## (10-12)-oriented AlC₈ surface (space group P6/mmm, no. 191)
ML-r2SCAN results
surface formation energy: 1.83 J/m²

## (112)-oriented LiW₃Ru₄ surface (space group I4/mmm, no. 139)
ML-r2SCAN results
surface formation energy: 2.87 J/m²

## (102)-oriented C₃H₆AuIN₂S surface (space group P2₁/c, no. 14)
ML-r2SCAN+rVV10 results
surface formation energy: 0.17 J/m²

## (210)-oriented YGaS₂ surface (space group Pnma, no. 62)
ML-r2SCAN+rVV10 results
surface formation energy: 0.69 J/m²

## (100)-oriented Ta₃Ir₂SnO surface (space group Fd-3m, no. 227)
ML-r2SCAN results
surface formation energy: 2.03 J/m²

## (010)-oriented Nb₈C surface (space group P2₁/m, no. 11)
ML-r2SCAN results
surface formation energy: 2.35 J/m²

## (001)-oriented Ti₄B₂N surface (space group P2₁, no. 4)
ML-r2SCAN results
surface formation energy: 2.69 J/m²

## (20-1)-oriented AuCAs surface (space group Pm, no. 6)
ML-r2SCAN+rVV10 results
surface formation energy: 0.69 J/m²